ML-r²SCAN+rVV10 with HSE06 band edges gives Se_Mg in MgMnSe2 [I-42d] (remark: further charges may be stable) a (1+/0) CTL above the VBM of 0.79 eV.

ML-r²SCAN with HSE06 band edges gives H_i in CuGaO2 [R-3m] (remark: further charges may be stable) a (1+/0) CTL above the VBM of 0.94 eV.

ML-HSE06 predicts that Hf_Tb in M-TbTaO4 (remark: further charges may be stable; 4f levels left out) has a (1+/0) CTL above the VBM of 4.99 eV.

ML-r²SCAN with HSE06 band edges gives V_Ru in double perovskite Ba2ErRuO6 (remark: further charges may be stable; 4f levels left out) a (1+/0) CTL above the VBM of 1.04 eV.

ML-r²SCAN+rVV10 with HSE06 band edges gives F_Se in YCdAlSe4 [Imma] (remark: further charges may be stable) a (1+/0) CTL above the VBM of 1.22 eV.

ML-r²SCAN+rVV10 with HSE06 band edges predicts that Cd_S in CdCr3S4 [Pmn21] (remark: further charges may be stable) has a (1+/0) CTL above the VBM of 0.95 eV.

ML-r²SCAN+rVV10 with HSE06 band edges predicts that Ba_Cs in Cs3PS4 [Pnma] (remark: further charges may be stable) has a (1+/0) CTL above the VBM of 3.13 eV.

ML-HSE06 predicts that C_O in PtO2 [Pnnm] (remark: further charges may be stable) has a (1+/0) CTL above the VBM of 0.60 eV.

ML-r²SCAN+rVV10 with HSE06 band edges predicts that Br on Se's site in Sr2Ge2Se5 [P21/c] (remark: further charges may be stable) has a (1+/0) CTL above the VBM of 1.64 eV.

ML-DD-RSH-CAM predicts that Al_Mg in AgMg2InSe4 [I-42m] (remark: further charges may be stable) has a (1+/0) CTL above the VBM of 2.87 eV.

ML-HSE06 gives Se_Hg in Hg2ClSe [Cm] (remark: further charges may be stable) a (1+/0) CTL above the VBM of 0.59 eV.

ML-HSE06 gives S on N's site in Hf2ON2 [P1] (remark: further charges may be stable) a (1+/0) CTL above the VBM of 3.14 eV.

ML-r²SCAN predicts that La_Al in TlPbAlF6 [Imma] (remark: further charges may be stable) has a (1+/0) CTL above the VBM of 1.17 eV.

ML-r²SCAN with HSE06 band edges gives S_i in Ca3MgS4 [P-43m] (remark: further charges may be stable) a (1+/0) CTL above the VBM of 0.60 eV.

ML-r²SCAN with HSE06 band edges predicts that C_O in ZnTa2O6 [Pbcn] (remark: further charges may be stable) has a (1+/0) CTL above the VBM of 3.01 eV.

ML-r²SCAN with HSE06 band edges predicts that Cl_O in LiNbO3 [R3c] (remark: further charges may be stable) has a (1+/0) CTL above the VBM of 4.32 eV.